| crystal | method | remark | interfacial work of separation [J m-2] |
|---|---|---|---|
| Sr (111)–MnP-type NiSi (111) interface | ML-r²SCAN+rVV10 | this method failed a lab check | 2.3 |
| Ga (010)–bixbyite-type Sc$_{2}$O$_{3}$ (110) interface | ML-r²SCAN+rVV10 | this method failed a lab check | 0.9 |
| Al(001) on B-ended ReB2(0001) (rhenium diboride structure) | ML-r²SCAN+rVV10 | this method failed a lab check | 2.2 |
| Ag(001) on PbF2(111) (fluorite structure) | ML-r²SCAN+rVV10 | this method failed a lab check | 0.6 |
| Pt$_{3}$Sn (111)–Fe2P-type Pd$_{2}$Si (0001) interface | ML-r²SCAN+rVV10 | this method failed a lab check | 2.9 |
| Na (110)–wolframite-type MgWO$_{4}$ (010) interface | ML-r²SCAN+rVV10 | this method failed a lab check | 0.6 |
| Rh (001)–molybdenum disilicide-type WSi$_{2}$ (101) interface | ML-r²SCAN+rVV10 | this method failed a lab check | 5.1 |
| In (101)–lithium niobate-type LiTaO$_{3}$ (10−10) interface | ML-r²SCAN+rVV10 | this method failed a lab check | 0.5 |
| Tl(0001) on Ta2B(101) (CuAl2 structure) | ML-r²SCAN+rVV10 | this method failed a lab check | 2.2 |
| Pt$_{3}$Sn (111)–Sr-terminated cubic perovskite-type SrMoO$_{3}$ (001) interface | ML-r²SCAN+rVV10 | this method failed a lab check | 1.6 |
| Rh (001)–C-terminated ζ-Fe2N-type W$_{2}$C (110) interface | ML-r²SCAN+rVV10 | this method failed a lab check | 4.3 |
| Ru (0001)–trigonal boria-type B$_{2}$O$_{3}$ (01−11) interface | ML-r²SCAN+rVV10 | this method failed a lab check | 0.6 |
| Co (0001)–TaN-terminated ε-Fe2N-type Ta$_{2}$N (10−11) interface | ML-r²SCAN+rVV10 | this method failed a lab check | 3.2 |
| Rh (111)–molybdenum disilicide-type MoSi$_{2}$ (001) interface | ML-r²SCAN+rVV10 | this method failed a lab check | 5.1 |
| Zr (0001)–Al-terminated aluminium diboride-type AlB$_{2}$ (10−14) interface | ML-r²SCAN+rVV10 | this method failed a lab check | 3.8 |
| Ir (111)–molybdenum disilicide-type MoSi$_{2}$ (101) interface | ML-r²SCAN+rVV10 | this method failed a lab check | 4.7 |
| Mo (110)–Al-terminated aluminium diboride-type AlB$_{2}$ (0001) interface | ML-r²SCAN+rVV10 | this method failed a lab check | 4.4 |
| Rh (111)–Co2Si-type Ni$_{2}$Si (101) interface | ML-r²SCAN+rVV10 | this method failed a lab check | 4.5 |
| Sn (100)–monoclinic tungsten trioxide-type WO$_{3}$ (001) interface | ML-r²SCAN+rVV10 | this method failed a lab check | 0.6 |
| Ru (0001)–rhenium diboride-type ReB$_{2}$ (11−20) interface | ML-r²SCAN+rVV10 | this method failed a lab check | 5.5 |
| TiN (001)–wolframite-type MgWO$_{4}$ (010) interface | ML-r²SCAN+rVV10 | this method failed a lab check | 0.8 |
| TiAl (101)–ruthenium diboride-type RuB$_{2}$ (210) interface | ML-r²SCAN+rVV10 | this method failed a lab check | 3.9 |
| Ce (001)–MnP-type PtSi (011) interface | ML-r²SCAN+rVV10 | this method failed a lab check | 3.2 |
| Bi (0001)–Ti-terminated orthorhombic perovskite-type CaTiO$_{3}$ (010) interface | ML-r²SCAN+rVV10 | this method failed a lab check | 0.4 |